Estimated by a model fitted to DFT

ML-r²SCAN+rVV10 gives Ir(111) [Fm3̄m]/CuInS₂(101) [I4̄2d] (remark: this method failed a lab check: work of separation) an interface separation energy of 2 J/m².